Machine-learning estimates for known or invented materials

crystal	symmetry	system	theory	work function [eV]
VBe2	R-3m	(10-17) surface	ML-PBEsol	4.46
(100)-oriented tetragonal Mg2AgEr surface	P4/mmm, tetragonal	-	ML-r2SCAN	3.44
(12-2)-oriented monoclinic Zn6Ge2Pd8Pt5Au3 surface	P21/m, monoclinic	-	ML-r2SCAN	4.93
(0001)-oriented hexagonal TiNb21S9 surface	P63/mmc, hexagonal	-	ML-r2SCAN	4.10
(100)-oriented cubic NaLaBi2RhAu surface	I-43d, cubic	-	ML-r2SCAN	3.52
(211)-oriented orthorhombic V2Ru5Ir surface	Amm2, orthorhombic	-	ML-r2SCAN	4.62
(001)-oriented orthorhombic Ni3Si2 surface	Pmmn, orthorhombic	-	ML-r2SCAN	4.81
(101)-oriented monoclinic Ag5GeTe6 surface	C2/m, monoclinic	-	ML-r2SCAN+rVV10	5.04
(10-12)-oriented hexagonal Cu3Al surface	P63/mmc, hexagonal	-	ML-r2SCAN	4.61
(100)-oriented monoclinic Mo17O47 surface	P2/m, monoclinic	-	ML-r2SCAN	5.71
(100)-oriented orthorhombic HfTi2O surface	Cmmm, orthorhombic	-	ML-r2SCAN	4.02
(001)-oriented orthorhombic Al2V6Ge17 surface	Pmmn, orthorhombic	-	ML-r2SCAN	4.58
Zr6TaSi6Tc3Au	Cm	(111) surface	ML-r2SCAN	3.94
FeIr7	Fm-3m	(110) surface	ML-r2SCAN	4.93
(10-10)-oriented hexagonal Nb16InPbSi6C8 surface	P-62m, hexagonal	-	ML-r2SCAN	4.05
ScZn8P2	C2/m	(131) surface	ML-r2SCAN	4.23
(312)-oriented tetragonal Fe4Cu4S surface	I4/mmm, tetragonal	-	ML-r2SCAN	4.39
(211)-oriented tetragonal Cu4InPdSi2 surface	I4/mcm, tetragonal	-	ML-r2SCAN	4.55
(11-20)-oriented rhombohedral Eu2Co17 surface	R-3m, rhombohedral	-	ML-r2SCAN	3.80
(10-10)-oriented hexagonal Zr4ZnC3 surface	P63/mmc, hexagonal	-	ML-r2SCAN	3.26
Pd2CdSb	Fm-3m	(110) surface	ML-r2SCAN+rVV10	4.61
(01-15)-oriented rhombohedral La3RuCd3 surface	R-3, rhombohedral	-	ML-r2SCAN	3.03
(100)-oriented orthorhombic Sc5Tm2Ta3Rh10 surface	Immm, orthorhombic	-	ML-r2SCAN	3.97
(10-13)-oriented hexagonal NbIr3 surface	P63/mmc, hexagonal	-	ML-r2SCAN+rVV10	4.86